Rough figures, taken from calculations and perturbed at random

formula & space group & system & theory & remark & result \\
\hline
Si-I & - & Bi_Si-V_Si complex & approximate HSE06 & the host may rearrange around v_Si(-2) & energy lowering upon pairing, Bi_Si(+1) + v_Si(-2) → Bi_Si–v_Si(-1) 2.12 eV \\
baddeleyite-type HfO2 & - & nearest-neighbour configuration of substitutional Ca on the Hf site and substitutional Sc on the Hf site & approximate HSE06 & the host may rearrange around Ca_Hf–Sc_Hf(0); the host may rearrange around Ca_Hf(0) & E_B (neutral) 0.89 eV \\
tetragonal SrTiO3 & I4/mcm & H_i interstitial beside Na at a Sr site & approximate HSE06 & sensitive to the host's soft mode; the perfect host can distort, which the reference lacks & binding energy evaluated at mid-gap -0.07 eV \\
alpha-quartz SiO2 & - & Hf on the Si sublattice as a nearest neighbour of Ge on the Si sublattice & approximate HSE06 & - & binding energy associated with Ge_Si(0) + Hf_Si(0) → Ge_Si–Hf_Si(0) -0.09 eV \\
2H-AlN & - & Y in place of one Al atom beside C at a N site & approximate HSE06 & - & binding energy associated with C_N(-1) + Y_Al(0) → C_N–Y_Al(-1) -0.4 eV \\
alpha-Al2O3 & - & La at a site normally held by Al directly beside a single Y atom replacing Al & approximate HSE06 & some electrons of La_Al–Y_Al(-2) may be the host's own & binding energy for E_F pinned at the conduction band's bottom 0.47 eV \\
zinc-blende SiGe & F-43m & complex of P on the Ge site and substitutional Sb on the Si sublattice, an ordered alloy & approximate HSE06 & - & E_B (neutral) 0.73 eV \\
HfZrO4 & Pc & complex of F replacing an O atom and La on the Zr site, an ordered alloy & approximate HSE06 & - & defect-pair binding energy for F_O(+1) + La_Zr(0) → F_O–La_Zr(+1) 0.3 eV \\